Estimates, from a fitted model

For each compound: ML-estimated elastic modulus [GPa]; ML-estimated rigidity modulus [GPa]; ML-estimated volume per atom [Å³]
Fe2.29Ge1.71N0.95 (I4/mcm) 191, 73, 11.8
Er1.84Y0.16Mn3Si5 209, 86, 15.3
Ti0.85V0.15C (Fm-3m) 466, 195, 10.2
Zr0.66Nb0.34C 452, 188, 12.3
Hf0.1Ti0.9 120, 46.0, 18.1
NbTi0.01Cr1.99 (Fd-3m) 208, 78, 14.1
AlGe12 96, 39.4, 22
Cd8Cu5 94, 33.7, 17.1
Sr2ZrPtO6 195, 78, 13.0
GdMn1.95Li0.05 97, 40.4, 18.4
Mo0.48W0.52 372, 146, 15.6
La0.7Ho2.3NbO7 194, 77, 13.5
MgGeAs2 (magnesium germanium arsenide) (Pna21) 71, 27.5, 24
HfVP 285, 114, 15.0
Fe3.87Ge0.13N0.95 121, 42.8, 11.0
B0.99Pd0.01 422, 181, 7.5